Output of a DFT surrogate for real and hypothetical materials.

We ran ML-DFT (r2SCAN) on amorphous As63Sr30Sc7 oxynitride with 9% N (remark: a learned potential made the glass) and found that its estimated gap with tail states is 3.14 eV.

When VRh3 on InAlAs2(110) is calculated with ML-DFT (r2SCAN), the interface energy E_int is 0.49 J/m^2.

When monoclinic HgCdO2(100)/cubic GeTe(100) is calculated with ML-r2SCAN+rVV10 (remark: this method failed a lab check), the separation work is 0.76 J/m^2.

We ran ML-DFT (r2SCAN) on Co2Bi3Si4 (C2/m) and found that its bulk modulus B_0 is 48.7 GPa.

We ran ML-r2SCAN+rVV10 on a two-layer TcNI slab (remark: this method failed a lab check) and found that its interfacial work of separation is 0.295 J/m^2.

We ran ML-r2SCAN with HSE06 band edges on a Ni-site vacancy in zirconium nickel stannide (ZrNiSn) (F-43m) (under the most favorable growth conditions for the defect) (remark: further charges may be stable) and found that its formation energy with the Fermi level at midgap is 0.98 eV.

When an InPt3Sr2(20-25) slab (R-3m) is calculated with ML-DFT (r2SCAN), the electron work function is 2.95 eV.

When W3MoFe2K2O16 (P2_1/m) is calculated with ML-r2SCAN+U, the m_h is 12.4 m₀.

When Al2Si2S7 (C2/c) is calculated with ML-hybrid DFT (HSE06), the ion-clamped dielectric constant is 4.71.

When GaKGe2N4 (I-42m) (temperature: 300) is calculated with ML-DFT (r2SCAN), the directionally averaged lattice thermal conductivity κ_l at room temperature for a monoisotopic composition (Peierls–Boltzmann equation, r2SCAN) is 29.7 W/m·K.

We ran ML-r2SCAN+rVV10 on Fddd TiSi2(111) on Cmc21 K2Se3(010) (remark: this method failed a lab check) and found that its separation work is 0.86 J/m^2.

We ran ML-r2SCAN+rVV10 with HSE06 band edges on the ZrO2(100) (polar orthorhombic hafnia structure)/Cu(111) interface and found that its electron barrier height is 1.38 eV.

We ran ML-DFT (r2SCAN) on Au2Pt3Nb3 (P4_2/n) and found that its estimated bandgap energy is 0.00 eV.

When Mn2GeO5 (P-1) is calculated with ML-hybrid DFT (HSE06), the estimated bandgap energy is 2.57 eV.

We ran ML-hybrid DFT (HSE06) on BaCu2As2S6 (P42/mcm) and found that its ion-clamped dielectric constant is 5.82.

We ran ML-r2SCAN+rVV10 on amorphous W6Sb84S10 (remark: a learned potential made the glass) and found that its E is 32.5 GPa.

When Ti8SrO16 (P-1) is calculated with ML-hybrid DFT (HSE06), the ion-clamped dielectric constant is 5.37.

We ran ML-DFT (r2SCAN) on a W14TaHf(101) slab (Cmmm) and found that its electron work function is 4.31 eV.

We ran ML-hybrid DFT (HSE06) on Fe2Mn9Mg3Ge2O24 (P-1) and found that its ion-clamped dielectric constant is 4.62.

We ran ML-DFT (r2SCAN) on MoCu (Pnma) (remark: without LO-TO splitting) and found that its maximum zone-center phonon frequency (no LO-TO splitting) is 271 1/cm.

We ran ML-r2SCAN+rVV10 with HSE06 band edges on the tetragonal Ga2AsP(112) [zincblende (110)]/hexagonal LiO(11-20) heterointerface and found that its valence band offset ΔE_v (positive if lower in LiO) is 2.22 eV.

We ran ML-DFT (r2SCAN) on ZrGa2O5 (P2_1/c) and found that its estimated bandgap energy is 3.87 eV.

When barium digermanate (BaGe2O5) (Cm) is calculated with ML-hybrid DFT (HSE06), the ion-clamped dielectric constant is 3.49.

When Ga7Al6Si2N15 (P-1) is calculated with ML-DFT (r2SCAN), the E_form is -1.03 eV atom⁻¹.